formula, space group, functional, result
C₄NpO₁₂, I4₁/a, ML-r2SCAN shifted to the HSE06 gap, direct optical absorption onset E_onset at 1 μm⁻¹ 3.41 eV
AuLaY₄, P4/mmm, ML-r2SCAN, universal elastic anisotropy (AU) 0.58
Ge₃IrLa₂Pt₄, P4̄m2, ML-r2SCAN, DOS at EF with SOC 0.71 per eV per atom
AsCO₂Sc₅, P4/mmm, ML-r2SCAN, lowest plasmon frequency 14.3 eV